Rough figures, taken from calculations and perturbed at random.

The entry for a nearest-neighbor B<sub>Si</sub>–Cl<sub>C</sub> pair in 4H-CSi records the approximate DFT-r2SCAN transition level ε(2+/1+) measured from the VBM as 2.02 eV.
Approximate DFT-HSE06 predicts the binding energy of the complex (positive means attraction) for neutral pair from neutral constituents for a nearest-neighbor Be<sub>In</sub>–S<sub>P</sub> pair in zincblende InP to be about 1.39 eV.
For magnesium substituted for aluminum or gallium at the interface between AlAs and the GaAs(001) substrate (1.56 × 10¹⁴ atoms per square centimeter), the energy to transfer the dopant from the AlAs interior to the interface expected from approximate DFT-HSE06 is about -0.01 eV.
If you need the valence band offset ΔE<sub>v</sub> (positive if lower in the top layer) for Mo0.5W0.5Te2 on MoS2 (remark: this method failed a lab check: barrier for holes), approximate r²SCAN+rVV10 with HSE06 band edges gives about -1.7 eV.
